Task: estimate the ML-r2SCAN+rVV10 result for P6/mmm SrAg5(0001) on R3m CsGeI3(11-20) (remark: this method failed a lab check).
Answer: separation work 0.6 J m⁻²

Task: estimate the ML-r2SCAN+rVV10 result for divanadium carbide (110) [Pbcn] deposited on Cu2CdSiTe4(001) [I-42m] (remark: this method failed a lab check).
Answer: separation work 3.0 J m⁻²

Task: estimate the ML-r2SCAN+rVV10 result for Pnma MoO3(100) on R-3m AgScO2(01-12) (remark: this method failed a lab check).
Answer: separation work 0.5 J m⁻²

Task: estimate the ML-r2SCAN+rVV10 result for GST(0001) [P-3m1] deposited on InGaAs2(112) [P-4m2] [zincblende (110)] (remark: this method failed a lab check).
Answer: separation work 0.3 J m⁻²